Q: What does ML-r2SCAN and HSE06 give for Ba5V3O13 (space group P31)?
A: The ionic part of the relative permittivity is 10.1.

Task: estimate the ML-r²SCAN result for BaY₄Tl₂MoO₁₃ (space group P3, #143).
Answer: ionic part of the relative permittivity 20.6

Q: What does ML-r²SCAN give for dilithium sulfide (space group Fm3̄m, #225)?
A: The ionic part of the relative permittivity is 3.67.

Task: estimate the ML-r2SCAN and r2SCAN+rVV10 result for Ag₂BeSiTe₄ (space group I4̄, #82).
Answer: ionic part of the relative permittivity 1.57

Q: What does ML-r²SCAN give for Mg₂GeSe₄ (space group Fdd2, #43)?
A: The ionic part of the relative permittivity is 3.53.

Q: What does ML-r2SCAN and r2SCAN+rVV10 give for ordered LiErBi₂Se₃.₅S₁.₅ (space group Cm, #8)?
A: The ionic part of the relative permittivity is 32.8.

Task: estimate the ML-r2SCAN and r2SCAN+rVV10 result for Si10H24CdCl2N4S2 (space group P-1).
Answer: ionic part of the relative permittivity 1.68

Q: What does ML-r2SCAN and r2SCAN+rVV10 give for BaIn₂Te₄ (space group Cccm, #66)?
A: The ionic part of the relative permittivity is 3.93.